Machine-learning estimates

Ti2WRh (space group P4/mmm, #123) by ML-r²SCAN -> ΔH_f -0.49 eV/atom
tetragonal PrOI (001)/tetragonal SrO2 (001) heterojunction by ML-r²SCAN+rVV10 with HSE06 band edges (remark: 4f levels left out) -> valence-band offset (PrOI minus SrO2) -0.85 eV
LiSi15B7C16 (space group Amm2, #38) by ML-r²SCAN -> CBM effective mass 0.46 mₑ
Fm-3m Mg2Sn(111) on I41/a SrWO4(101) by ML-r²SCAN+rVV10 (remark: this method failed a lab check) -> work of separation (WoS) 0.79 J/m2
Na2VO3 (space group Cmc2_1, #36) by ML-r²SCAN -> shear modulus 24.1 GPa
Hf4B2N3 (space group P-3m1, #164), N vacancy migration, path: the easiest by ML-r²SCAN on a learned potential's paths -> activation energy for migration 3.50 eV
SrLu2MnS5 (space group I4/mcm, #140), for T = 300 K by ML-r²SCAN -> isotopically pure κ_ph 1.05 W/(m K)
K2Ca6Si4O15 (space group P2/c, #13), As substitutional on O (As_O) by ML-DD-RSH-CAM (remark: further charges may be stable) -> charge-state transition level (+1/0) referenced to the VBM 3.58 eV
NaKO (space group I4/mmm, #139), neutral vacancy on the O sublattice (V_O), O-rich regime by ML-HSE -> defect formation energy 4.91 eV
Si2SnGeO8 (space group Immm) by ML-r²SCAN -> CBM effective mass 0.37 mₑ
ScMo7Pt64 (space group I4/mmm, #139), (301) surface plane by ML-r²SCAN -> DFT-r2SCAN adsorption energy of atomic hydrogen -0.72 eV
Y3Mg3Zn2Ga (space group P-62m, #189) by ML-r²SCAN -> B_0 60 GPa
Zr4NiCu (space group I422) by ML-r²SCAN -> r2SCAN plasma frequency 2.89 eV
C10H11Br2FO2 (space group Pc, #7) by ML-r²SCAN+rVV10 -> B_0 11.7 GPa
In4Te3Se (space group P2/c, #13) by ML-r²SCAN+rVV10 -> predicted E_g 0.00 eV
InAl3P4 (space group P-43m) by ML-r²SCAN -> ΔH_f -0.63 eV/atom
Tl4(P2Ge6)3 (space group P2_1/c, #14), (101) surface plane by ML-r²SCAN+rVV10 -> surface energy 0.72 J/m2
SnN2O6 (space group Imm2), at 300 K by ML-r²SCAN+rVV10 -> isotopically pure κ_ph 1.33 W/(m K)
RaPd3P2 (space group C2/m, #12) by ML-r²SCAN -> B_0 90 GPa
GdSi/H-terminated diamond (111) contact by ML-r²SCAN -> interfacial energy γ 0.17 J/m2
Y3HfSb5 (space group P6_3/mcm, #193), (0001) surface plane by ML-r²SCAN+rVV10 -> work function 4.00 eV
Al host with Ta solute at T = 400 K by ML-r²SCAN -> ΔG_seg (bulk → GB) -0.33 eV
AgAlSSe (space group I2_12_12_1, #24), neutral vacancy on the S sublattice (V_S), S-rich regime by ML-r²SCAN+rVV10 -> defect formation energy 3.09 eV
PtCoO2/AlGaSb2 (001) contact by ML-r²SCAN -> interfacial energy γ -3.65 J/m2
Cr3W on amorphous Al2O3 with 4.5 O/nm² between them by ML-r²SCAN (remark: a learned potential made the glass; this method failed a lab check) -> effective work function 4.46 eV
P63/m Nb3Se4(10-10) on I4/mcm CsN3(100) by ML-r²SCAN+rVV10 with HSE06 band edges (remark: this method failed a lab check) -> n-type barrier height 2.36 eV
GaTaO4 (space group I4_1md, #109) by ML-r²SCAN, quasi-harmonic to first order -> mean linear thermal expansion coefficient at 300 K from r2SCAN 5.2 ppm/°C
melt-quenched amorphous SiO2-Bi2O3 (molar ratio 90.1:9.9) by ML-r²SCAN+rVV10 (remark: a learned potential made the glass) -> energy of formation -2.73 eV/atom
Mo3Ga/amorphous Al2O3 interface by ML-r²SCAN (remark: a learned potential made the glass) -> unrelaxed work of adhesion 1.23 J/m2
NaLuTe2 (space group R-3m, #166) by ML-r²SCAN (remark: without LO-TO splitting) -> highest optical phonon frequency at Γ 163 1/cm
L-Mg2NF, vanadium substitutional on Mg by ML-DD-RSH-CAM (remark: further charges may be stable) -> charge-state transition level (0/-1) referenced to the VBM 4.34 eV
LiGe3BO8 (space group P21) by ML-r²SCAN+rVV10 -> B_0 62 GPa